Estimated by a model fitted to DFT

Within ML-r²SCAN+rVV10, TiAlN₂(001) [P4/mmm] [rock salt (100)]/Ba₂NF(011̄2) [R3̄m] (remark: this method failed a lab check: work of separation) is found to have an ideal work of separation of 0.5 J m⁻².

Within ML-r²SCAN+rVV10, silica(101̄1) [P3₂21]/rubidium chloride (100) [Fm3̄m] is found to have an ideal work of separation of 0.9 J m⁻².

R3m NiS(02-21) on Fm-3m LaSb(100) was studied in ML-r²SCAN+rVV10, where its ideal work of separation equals 1.3 J m⁻².

Within ML-r²SCAN+rVV10, palladium diantimonide (100) [Pa3̄]/CuAu(001) [P4/mmm] is found to have an ideal work of separation of 2.3 J m⁻².

RbSmSe₂(101̄1) [R3̄m]/bismuth tantalate (110) [Pnna] was studied in ML-r²SCAN+rVV10, where its ideal work of separation equals 0.8 J m⁻².

Within ML-r²SCAN+rVV10, CuPd(110) bonded to B-ended rhenium diboride (0001) (rhenium diboride type) (remark: this method has passed no lab check, and failed one on pairs that react) is found to have an ideal work of separation of 3 J m⁻².

Within ML-r²SCAN+rVV10, ThIr₅(101̄0) [P6/mmm]/copper(100) [Fm3̄m] is found to have an ideal work of separation of 3.8 J m⁻².

Within ML-r²SCAN+rVV10, scandium phosphate (110) [I4₁/amd]/hafnium silicate (110) [I4₁/amd] is found to have an ideal work of separation of 1.5 J m⁻².

Within ML-r²SCAN+rVV10, tantalum diantimonide (101̄) [C2/m]/Cu₃Au(100) [Pm3̄m] is found to have an ideal work of separation of 2.1 J m⁻².

YNi₂(111) [Fd3̄m]/ScNiBi(110) [F4̄3m] was studied in ML-r²SCAN+rVV10 (remark: this method failed a lab check: work of separation), where its ideal work of separation equals 2.6 J m⁻².

P4/nmm TaMoN(001) on I4/mcm Mo5Si3(100) was studied in ML-r²SCAN+rVV10, where its ideal work of separation equals 2.5 J m⁻².

Within ML-r²SCAN+rVV10, Sb(0001) on MoO2(−101) (tugarinovite structure) (remark: this method has passed no lab check, and failed one on pairs that react) is found to have an ideal work of separation of 0.3 J m⁻².

Ta₃Al₂C(110) [P4₁32]/Ti₃AlC(110) [Pm3̄m] was studied in ML-r²SCAN+rVV10, where its ideal work of separation equals 4.5 J m⁻².

Within ML-r²SCAN+rVV10, Ni₃Ge(100) [Pm3̄m]/praseodymium oxysulfide (011̄1) [P3̄m1] (remark: this method failed a lab check: work of separation) is found to have an ideal work of separation of 1.8 J m⁻².

TiRu(110) [Pm3̄m]/zirconia(110) [Fm3̄m] was studied in ML-r²SCAN+rVV10 (remark: this method failed a lab check: work of separation), where its ideal work of separation equals 2.4 J m⁻².

zirconium disilicide (021) [Cmcm]/TbZn(110) [Pm3̄m] was studied in ML-r²SCAN+rVV10, where its ideal work of separation equals 2.5 J m⁻².

TmAu(111) [Pm3̄m]/iron trigallide (111) [P4₂/mnm] was studied in ML-r²SCAN+rVV10 (remark: this method failed a lab check: work of separation), where its ideal work of separation equals 2.7 J m⁻².

Within ML-r²SCAN+rVV10, SrAg₅(0001) [P6/mmm]/Zr₃O(0001) [R3̄c] is found to have an ideal work of separation of 3 J m⁻².

Within ML-r²SCAN+rVV10, scandium diboride (112̄0) [P6/mmm]/magnesium diboride (101̄0) [P6/mmm] is found to have an ideal work of separation of 4.4 J m⁻².

strontium(111) bonded to magnesium tungstate (1̄11) (wolframite type) was studied in ML-r²SCAN+rVV10 (remark: this method failed a lab check: a work of adhesion's change between two substrates), where its ideal work of separation equals 1.3 J m⁻².

LaRu₂(110) [Fd3̄m]/molybdenum phosphide (101̄1) [P6̄m2] was studied in ML-r²SCAN+rVV10, where its ideal work of separation equals 3.8 J m⁻².

Within ML-r²SCAN+rVV10, ditungsten carbide (111) [Pbcn]/PdCoO₂(011̄5) [R3̄m] is found to have an ideal work of separation of 4 J m⁻².

Within ML-r²SCAN+rVV10, nickel monosilicide (001) [Pnma]/KErS₂(101̄4) [R3̄m] (remark: this method failed a lab check: work of separation) is found to have an ideal work of separation of 1 J m⁻².

Within ML-r²SCAN+rVV10, FeNi₃(111) [Pm3̄m]/zirconia(101) [P4₂/nmc] (remark: this method failed a lab check: work of separation) is found to have an ideal work of separation of 1.5 J m⁻².